These calculated values have been blurred a little, so none is exact

* monoclinic HfO2, Si in interstitial configuration [+4]: approximate r2SCAN hopping barrier for long-range diffusion (within the (1 0 0) plane) 2.73 eV
* SnO (P4/nmm), interstitial Cr atoms carrying total charge +1, tetragonal, unpaired electrons: 3: approximate r2SCAN (remark: If the spin changes on the way, to 5 unpaired electrons, the barrier in r2SCAN could be as low as 1.24 eV; If the spin changes on the way, to 5 unpaired electrons, the barrier in HSE06 could be as low as 1.06 eV) migration barrier (within the (0 0 1) plane) 1.37 eV
* MgO, +1 state of the F_O-V_O pair, rock-salt: approximate r2SCAN (remark: At the highest saddle the closed shell isn't the lowest electronic state) rate-limiting migration barrier (in all three dimensions) 4.38 eV
* Y2O3, +2 state of interstitially diffusing Ni, bixbyite, unpaired electrons: 2: approximate r2SCAN migration energy (in all three dimensions) 0.75 eV
* monoclinic ZrO2, +3 state of La atom at an interstitial site: approximate r2SCAN migration barrier (along [1 -1 0]) 2.17 eV
* Ir (Fm-3m), Ru on Ir moving with a neighbouring V_Ir, fcc: approximate r2SCAN hopping barrier for long-range diffusion (in all three dimensions) 2.65 eV
* ZrSiO4 (I41/amd), Pt_int(+2), zircon-type: approximate HSE06 diffusion barrier (along [0 0 1]) 0.68 eV
* garnet Y3Al5O12, Ag atom at an interstitial site, q = +1: approximate r2SCAN diffusion barrier (in all three dimensions) 0.53 eV
* Al2O3 (R-3c), S migration by the interstitial mechanism, corundum, charge -2: approximate r2SCAN hopping barrier for long-range diffusion (in all three dimensions) 2.63 eV
* tetragonal SrTiO3, N_O-V_O pair, q = +1: approximate r2SCAN (remark: The test that the top is a first-order saddle didn't settle) hopping barrier for long-range diffusion (in all three dimensions) 1.68 eV
* TiO2, diffusing Mo interstitials in charge state +6, rutile: approximate HSE06 (remark: r2SCAN's barrier changed by +0.97 eV from the smaller supercell to the larger, so it may not be converged in the cell's size) migration barrier (along [1 -1 0]) 1.03 eV
* C (Fd-3m), Te migration by the vacancy mechanism, diamond-cubic, on C's site, paired with a vacancy of C, charge 0: approximate r2SCAN (remark: r2SCAN's barrier changed by -0.51 eV from the smaller supercell to the larger, so it may not be converged in the cell's size) activation energy for migration (in all three dimensions) 10.37 eV
* zinc-blende ZnSe, substitutional Al on the Zn sublattice diffusing with a Zn vacancy in charge state -1: approximate r2SCAN migration energy (in all three dimensions) 0.84 eV